ML-DFT-HSE06 predicts that amorphous Si0.91Sc0.09O1.623N0.221 (remark: a learned potential made the glass) has a predicted gap with tail states of 4.87 eV.
ML-DFT-HSE06 gives amorphous Be47Sr36Si17 oxide (remark: a learned potential made the glass) a predicted gap with tail states of 5.05 eV.
ML-DFT-r2SCAN predicts that amorphous (SiO2)0.675(Sc2O3)0.325 (remark: a learned potential made the glass) has a predicted gap with tail states of 4.30 eV.
ML-r2SCAN+D3 predicts that amorphous Ge22Si19Sb26Te19Se14 (remark: a learned potential made the glass) has a predicted gap without tail states of 1.13 eV.
ML-DFT-r2SCAN gives amorphous Si0.74Ta0.23Al0.03O1.501N0.399 (remark: a learned potential made the glass) a predicted gap with tail states of 2.62 eV.
ML-r2SCAN+D3 gives amorphous Ge39Sb14Te47 (remark: a learned potential made the glass) a predicted gap without tail states of 0.94 eV.
ML-DFT-r2SCAN gives amorphous Al62Ta23Si15 oxide (remark: a learned potential made the glass) a predicted gap with tail states of 3.90 eV.
ML-DFT-HSE06 predicts that amorphous Si84Sc8Y8 oxide (remark: a learned potential made the glass) has a predicted gap with tail states of 6.00 eV.
ML-r2SCAN+D3 predicts that amorphous Ge12Se42S46 (remark: a learned potential made the glass) has a predicted gap without tail states of 2.02 eV.
ML-r2SCAN+D3 predicts that amorphous Ga51Ge9Si10S18Se12 (remark: a learned potential made the glass) has a predicted gap without tail states of 1.72 eV.
ML-DFT-HSE06 predicts that amorphous Ge24As49Sb14Te13 (remark: a learned potential made the glass) has a predicted gap without tail states of 1.39 eV.
ML-DFT-HSE06 gives amorphous (SiO2)0.737(MgO)0.253(Al2O3)0.01 (remark: a learned potential made the glass) a predicted gap with tail states of 5.59 eV.